## Mg3FeAl9Si5 in P-62m
ML-r²SCAN results
g(EF): 0.208 per eV per atom

## lead(111)/osmium dioxide (101)
ML-r²SCAN+rVV10 results
remark: this method failed a lab check
wetting angle θ: 5 °

## In2Cu3Bi2AsSe2S4 in I41/a, T = 300 K
ML-r²SCAN+rVV10 results
frequency ω at which the normalized cumulative κL reaches 50%: 22.6 cm⁻¹

## Zr2Sn3O10 in Cmm2
ML-r²SCAN results
refractive index n: 2.08

## Rh4SbGa in Cmc21
ML-r²SCAN results
unscreened Drude ħω_p: 2.57 eV

## Mg9GaFe4Pd6Pt11 in P-1
ML-r²SCAN results
saturation magnetization: 0.338 T

## (10-11) Zn4InGaO7 surface in P63/mmc
ML-r²SCAN results
estimated Eg(surface): 1.27 eV

## CuSnS3 in P21/m
ML-r²SCAN+rVV10 results
phonon free energy at 1000 K: -366 meV atom⁻¹

## AgAlC4N4 in P-43m
ML-HSE results
below-bandgap Fresnel reflectance: 0.0412

## Sc3Ni2 in R-3
ML-r²SCAN results
phonon free energy at 200 K: 5.3 meV atom⁻¹

## Sc2Mo2Ge in C2/c
ML-r²SCAN results
bulk/shear modulus ratio: 2.22

## Ta4PtC2 in Cmcm
ML-r²SCAN results
formation energy per atom including spin-orbit coupling: -0.66 eV atom⁻¹